Estimated by a model fitted to DFT

Q: What does ML-estimated r2SCAN+rVV10 give for Pmn21 WTe2(001) on Imma BaAg2(011)?
A: The work of separation (WoS) is 0.8 J m-2.

Task: estimate the ML-estimated r2SCAN+rVV10 result for cubic CuAu3(110)/cubic Li2AgSb(110) (remark: this method failed a lab check: work of separation).
Answer: work of separation (WoS) 1.8 J m-2

Q: What does ML-estimated r2SCAN+rVV10 give for cubic LuRh2(100)/tetragonal BiOBr(001) (remark: this method failed a lab check: work of separation)?
A: The work of separation (WoS) is 0.8 J m-2.

Q: What does ML-estimated r2SCAN+rVV10 give for the Sr(001)/OsO2(110) interface (remark: this method has passed no lab check, and failed one on pairs that react)?
A: The interfacial cleavage energy is 2.8 J m-2.

Task: estimate the ML-estimated r2SCAN+rVV10 result for cubic TiRu(110)/monoclinic Cu6Sn5(001).
Answer: work of separation (WoS) 3 J m-2

Q: What does ML-estimated r2SCAN+rVV10 give for cubic Pb(100)/orthorhombic K2PtS2(001) (remark: this method failed a lab check: work of separation)?
A: The work of separation (WoS) is 0.4 J m-2.

Q: What does ML-estimated r2SCAN+rVV10 give for rhombohedral PtCoO2(01-12)/orthorhombic Au2O3(110) (remark: this method failed a lab check: work of separation)?
A: The work of separation (WoS) is 1.8 J m-2.

Q: What does ML-estimated r2SCAN+rVV10 give for orthorhombic MgB4(100)/orthorhombic Ag5SbS4(110)?
A: The work of separation (WoS) is 0.8 J m-2.

Q: What does ML-estimated r2SCAN+rVV10 give for tetragonal NbGa3(112)/cubic LaNi2(110)?
A: The work of separation (WoS) is 3 J m-2.

Q: What does ML-estimated r2SCAN+rVV10 give for cubic BaMoO3(110)/orthorhombic Sb2Se3(101) (remark: this method failed a lab check: work of separation)?
A: The work of separation (WoS) is 0.7 J m-2.

Task: estimate the ML-estimated r2SCAN+rVV10 result for TiSi2(010) (Fddd)/orthorhombic TaB(111).
Answer: work of separation (WoS) 3.8 J m-2

Task: estimate the ML-estimated r2SCAN+rVV10 result for cubic FeCo(110)/monoclinic BiO2(100) (remark: this method failed a lab check: work of separation).
Answer: work of separation (WoS) 1.4 J m-2

Q: What does ML-estimated r2SCAN+rVV10 give for the Tl(0001)/MoO3(100) interface (remark: this method failed a lab check: a work of adhesion's change between two substrates)?
A: The interfacial cleavage energy is 0.8 J m-2.

Q: What does ML-estimated r2SCAN+rVV10 give for Pm-3m PbTiO3(110) on P-3m1 SnS2(0001)?
A: The work of separation (WoS) is 0.3 J m-2.

Q: What does ML-estimated r2SCAN+rVV10 give for orthorhombic Ge2ON2(110)/rhombohedral B6O(01-12)?
A: The work of separation (WoS) is 3.5 J m-2.

Task: estimate the ML-estimated r2SCAN+rVV10 result for monoclinic ZrS3(001)/orthorhombic V2MoO8(010).
Answer: work of separation (WoS) 0.3 J m-2

Q: What does ML-estimated r2SCAN+rVV10 give for tetragonal Ta3B2(110)/orthorhombic AuSn4(001)?
A: The work of separation (WoS) is 3.1 J m-2.

Q: What does ML-estimated r2SCAN+rVV10 give for rhombohedral NdAlO3(10-11)/orthorhombic YAlO3(110)?
A: The work of separation (WoS) is 3.2 J m-2.

Q: What does ML-estimated r2SCAN+rVV10 give for Pm-3m NiAl(110) on Fm-3m VN(100)?
A: The work of separation (WoS) is 1.7 J m-2.

Q: What does ML-estimated r2SCAN+rVV10 give for Cmcm VB(001) on Pnma YCuS2(001) (remark: this method failed a lab check: work of separation)?
A: The work of separation (WoS) is 1.2 J m-2.

Task: estimate the ML-estimated r2SCAN+rVV10 result for Cmcm TaB(111) on P4/mmm FePd(001).
Answer: work of separation (WoS) 5.3 J m-2

Q: What does ML-estimated r2SCAN+rVV10 give for cubic LaPb3(111)/cubic Rb2PbCl6(111) (remark: this method failed a lab check: work of separation)?
A: The work of separation (WoS) is 1.6 J m-2.

Task: estimate the ML-estimated r2SCAN+rVV10 result for hexagonal TiSe(10-10)/hexagonal NiSb(0001).
Answer: work of separation (WoS) 1.8 J m-2

Task: estimate the ML-estimated r2SCAN+rVV10 result for orthorhombic FeB(210)/tetragonal PaAs2(001).
Answer: work of separation (WoS) 2.1 J m-2

Q: What does ML-estimated r2SCAN+rVV10 give for hexagonal NiSb(10-10)/cubic HoTl(100)?
A: The work of separation (WoS) is 2.6 J m-2.

Q: What does ML-estimated r2SCAN+rVV10 give for hexagonal InN(10-10)/orthorhombic SrZrO3(010)?
A: The work of separation (WoS) is 1.3 J m-2.

Task: estimate the ML-estimated r2SCAN+rVV10 result for Fm-3m MgO(100) on I41/amd HfSiO4(110).
Answer: work of separation (WoS) 0.9 J m-2

Task: estimate the ML-estimated r2SCAN+rVV10 result for tetragonal Mo5Si3(110)/orthorhombic BeSiN2(010) (remark: this method failed a lab check: work of separation).
Answer: work of separation (WoS) 2.8 J m-2

Task: estimate the ML-estimated r2SCAN+rVV10 result for tetragonal CuAu(101)/rhombohedral LaCuO3(01-12).
Answer: work of separation (WoS) 2.3 J m-2

Q: What does ML-estimated r2SCAN+rVV10 give for cubic Xe(111)/cubic InP(111)B?
A: The work of separation (WoS) is 0.1 J m-2.

Q: What does ML-estimated r2SCAN+rVV10 give for cubic Ni(110)/tetragonal Ta2Si(101)?
A: The work of separation (WoS) is 4.6 J m-2.

Task: estimate the ML-estimated r2SCAN+rVV10 result for orthorhombic K2PtS2(011)/tetragonal BiOF(001).
Answer: work of separation (WoS) 0.4 J m-2